ZnₓMg₁₋ₓSe (x = 0.8125)/GaAs₁₋ₓPₓ (x = 0.1875) interface, (001) orientation, at the in-plane lattice constant of GaP₀.₆₈₇₅Sb₀.₃₁₂₅ by ML-HSE06+SOC (remark: this method failed a lab check) → valence band step from GaAs₀.₈₁₂₅P₀.₁₈₇₅ to Zn₀.₈₁₂₅Mg₀.₁₈₇₅Se -0.99 eV
Ga₃AlZr₄ (No. 140), (3 1 0) surface by ML-r²SCAN → surface energy γ 1.90 J m⁻²
InₓGa₁₋ₓAs (x = 0.1875)/silicon interface, (001) orientation, at the in-plane lattice constant of Si₀.₂₅Ge₀.₇₅ by ML-HSE06+SOC (remark: this method failed a lab check) → valence band step from Si to In₀.₁₈₇₅Ga₀.₈₁₂₅As 0.26 eV
glassy (TiO₂)₀.₉₁(BaO)₀.₀₉ by ML-r²SCAN+rVV10 (remark: a learned potential made the glass) → per-atom formation energy -3.34 eV atom⁻¹